Ba₃Cu₂O₅ (Pmmn), (001) surface plane by an ML model of the study of adsorption in HSE06+D4 (starting from r2SCAN's structures) → S adsorption energy (HSE06+D4) -0.07 eV
amorphous SiO₂-Ta₂O₅-MgO-TiO₂ (16.7 mol% MgO, 11.1 mol% Ta₂O₅ and 10 mol% TiO₂, balance SiO₂) by ML-hybrid DFT (HSE06) (remark: a learned potential made the glass) → estimated E_g including tail states 4.62 eV
PdSiBr₆ (R3̄) by ML-DFT (r2SCAN) (remark: without LO-TO splitting) → top zone-centre optical mode 383 cm⁻¹
Si4AgSnAu6 (P4mm) by ML-DFT (r2SCAN) → compression modulus 106 GPa
Sc₄La₂O₉ (P3̄c1) by ML-PBE0 → ε_∞ 4.09
CHfO3 (R-3), at 300 K by ML-r2SCAN+U → isotopically pure lattice thermal conductivity 5.6 W m-1 K-1
Sr₄Li₂O₅ (C2/m), (201) surface plane by ML-DFT (r2SCAN) → E_vac − E_VBM 3.57 eV
Si3B2N6 (C2/m) by ML-DFT (r2SCAN) (remark: without LO-TO splitting) → top zone-centre optical mode 1555 cm⁻¹